{"formula": "Pnma palladium monosilicide (101)/Im-3m cesium(100) stack", "xc": "ML-r²SCAN+rVV10", "remark": "this method failed a lab check", "interfacial work of separation [J m⁻²]": 1.1}